Surrogate-model predictions

{"compound": "P4/mmm MnPt(101) on R-3c Ti2O3(11-20)", "method": "ML-r2SCAN+rVV10", "W_sep [J m-2]": 2.33}
{"compound": "Bi₂Al₄O₉(010)/Sr₂Nb₂O₇(010) interface", "method": "ML-r2SCAN+rVV10", "W_sep [J m-2]": 0.64}